Learned estimates of DFT results for real and hypothetical materials:

ML-r2SCAN meta-GGA predicts that the neutral palladium vacancy (VPd) in Tl6Cu13Pd13 [#38] (μ_Pd at the Pd-rich limit) has an E_form of 0.56 eV.
ML-r2SCAN meta-GGA predicts that the neutral yttrium vacancy (VY) in YZrNi2 [#51] (μ_Y at the Y-rich limit) has an E_form of 2.96 eV.
ML-r2SCAN meta-GGA gives the neutral germanium vacancy (VGe) in Ga5Ge3 [#63] (μ_Ge at the Ge-rich limit) an E_form of 0.51 eV.
ML-r²SCAN+rVV10 gives a neutral Cu vacancy in TiCu3P2 [P21/m] (Cu-rich) an E_form of 0.14 eV.
ML-r2SCAN meta-GGA predicts that the neutral palladium vacancy (VPd) in Pd3AlH [#127] (μ_Pd at the Pd-rich limit) has an E_form of 1.43 eV.
ML-r2SCAN meta-GGA gives the neutral oxygen vacancy (VO) in ZrTi2O6 [#162] (μ_O at the O-rich limit) an E_form of 5.81 eV.
ML-r2SCAN meta-GGA predicts that the neutral sulfur vacancy (VS) in BaNi2S3 [#92] (μ_S at the S-rich limit) has an E_form of 2.42 eV.
ML-r2SCAN meta-GGA gives the neutral phosphorus vacancy (VP) in CdGa2SiP4 [#82] (μ_P at the P-rich limit) an E_form of 3.15 eV.
ML-r2SCAN meta-GGA predicts that the neutral rhodium vacancy (VRh) in RhPd8Au2 [#12] (μ_Rh at the Rh-rich limit) has an E_form of 0.93 eV.
ML-r²SCAN+rVV10 gives the neutral selenium vacancy (VSe) in ThCr6Se6S2 [#1] (μ_Se at the Se-rich limit) an E_form of 3.33 eV.
ML-r²SCAN+rVV10 gives a neutral Zn vacancy in Th5ZnSn3 [P63/mcm] (Zn-rich) an E_form of 1.06 eV.
ML-r2SCAN meta-GGA predicts that the neutral nitrogen vacancy (VN) in Be2B2PN5 [#5] (μ_N at the N-rich limit) has an E_form of 4.94 eV.
ML-r2SCAN meta-GGA predicts that the neutral nitrogen vacancy (VN) in 3C-AlN (μ_N at the N-rich limit) has an E_form of 6.17 eV.
ML-r²SCAN+rVV10 predicts that a neutral Te vacancy in Ca3ScTe4 [Cmmm] (Te-rich) has an E_form of 4.41 eV.
ML-r2SCAN meta-GGA predicts that the neutral rhodium vacancy (VRh) in Rh5Tl3 [#63] (μ_Rh at the Rh-rich limit) has an E_form of -0.06 eV.
ML-r2SCAN meta-GGA gives the neutral titanium vacancy (VTi) in TiNi9Si2 [#123] (μ_Ti at the Ti-rich limit) an E_form of 3.67 eV.
ML-r2SCAN meta-GGA gives the neutral oxygen vacancy (VO) in Sr4Cu2Sc2O9 [#47] (μ_O at the O-rich limit) an E_form of 1.98 eV.
ML-r2SCAN meta-GGA predicts that the neutral strontium vacancy (VSr) in Sr2Ga3Si4 [#36] (μ_Sr at the Sr-rich limit) has an E_form of 2.66 eV.
ML-r²SCAN+rVV10 predicts that the neutral iridium vacancy (VIr) in Ir(HF2)3 [#204] (μ_Ir at the Ir-rich limit) has an E_form of 2.80 eV.
ML-r2SCAN meta-GGA predicts that a neutral Nb vacancy in Nb4C5 [I4/m] (Nb-rich) has an E_form of 5.58 eV.
ML-r2SCAN meta-GGA predicts that the neutral cobalt vacancy (VCo) in ThTcCo [#74] (μ_Co at the Co-rich limit) has an E_form of 1.29 eV.
ML-r2SCAN meta-GGA predicts that the neutral titanium vacancy (VTi) in Ti8SnSi7 [#2] (μ_Ti at the Ti-rich limit) has an E_form of 2.70 eV.
ML-r²SCAN+rVV10 gives the neutral potassium vacancy (VK) in K4La3PaS8 [#166] (μ_K at the K-rich limit) an E_form of 1.25 eV.
ML-r2SCAN meta-GGA gives the neutral oxygen vacancy (VO) in PbLa2GeO7 [#4] (μ_O at the O-rich limit) an E_form of 1.59 eV.
ML-r2SCAN meta-GGA predicts that the neutral yttrium vacancy (VY) in YZn2Tl2 [#139] (μ_Y at the Y-rich limit) has an E_form of 2.14 eV.
ML-r²SCAN+rVV10 predicts that a neutral Te vacancy in Lu2TeS2 [R3m] (Te-rich) has an E_form of 3.56 eV.
ML-r²SCAN+rVV10 gives the neutral sulfur vacancy (VS) in Rb4YAc3S8 [#36] (μ_S at the S-rich limit) an E_form of 5.23 eV.
ML-r2SCAN meta-GGA gives the neutral indium vacancy (VIn) in Heusler DyPd2In (μ_In at the In-rich limit) an E_form of 2.55 eV.
ML-r2SCAN meta-GGA predicts that the neutral iron vacancy (VFe) in FeIr3 [#194] (μ_Fe at the Fe-rich limit) has an E_form of 2.04 eV.
ML-r2SCAN meta-GGA gives the neutral oxygen vacancy (Vac_O) in Al38VO39 [#157] (μ_O at the O-rich limit) an E_form of 5.87 eV.
ML-r2SCAN meta-GGA gives the neutral oxygen vacancy (VO) in Ra2LuReO6 [#225] (μ_O at the O-rich limit) an E_form of 5.64 eV.
ML-r2SCAN meta-GGA predicts that a neutral N vacancy in Y7ScBe12N16 [Fmmm] (N-rich) has an E_form of 3.67 eV.